Neural-network predictions:

Hg1 Na2 Se2 Sn1 Te2 (space group P1), (101)-oriented surface by ML-r²SCAN+rVV10 => E_surf 0.32 J m⁻²
Ba2 N9 Zr6 (space group Cmcm), (131)-oriented surface by ML-DFT (r2SCAN) => E_surf 1.11 J m⁻²